Estimated by a model fitted to DFT

crystal	theory	remark	work of separation [J/m²]
P4132 Ta3Al2C(110) on Fd-3m ZnAl2S4(110)	estimated r2SCAN+rVV10	this method failed a lab check: work of separation	2.21
orthorhombic ScSi(111)/orthorhombic Y₃GaO₆(110)	estimated r2SCAN+rVV10	this method failed a lab check: work of separation	1.12